# Estimates from a network trained on simulations for known or invented materials (not simulated directly)

We ran ML-r²SCAN on the (0001) surface plane of AlTi2 (space group P6/mmm) and found that its surface energy is 2.2 J/m².